The numbers that follow are not calculations or measurements: all are machine-learned estimates of what the specified method would give. Some random noise has been added.

The predicted stepwise interstitial binding energy for an extra Na atom between lattice sites added to a single Al2V defect in Si (remark: all defects neutral), using ML-HSE06, is 1.8 eV.
This section concerns the Ni_i defect attached to the vacancy-centred C2V cluster in germanium, whose capture energy (drop in energy on adding one neutral interstitial to the neutral cluster) in ML-HSE06 is 3.1 eV.
Result for Si (Fd-3m) containing an interstitial B atom attached to a vacant site bordered by one Ge in substitutional positions (remark: all defects neutral), ML-HSE06 level, binding energy of the added interstitial: 7.4 eV.
If ML-HSE06 is used for the Sr_Ge substitutional defect next to Zr occupying one Si site in SiGe, ordered as zinc blende (the real alloy is random), the resulting pair dissociation energy (energy needed to split the neutral pair into isolated neutral defects) is 2.7 eV.
Property: binding energy; system: SiGe (F-43m) containing substitutional Mg on the Ge site and interstitial Cu as nearest neighbours (remark: all defects neutral); ML-HSE06 value: 1.4 eV.
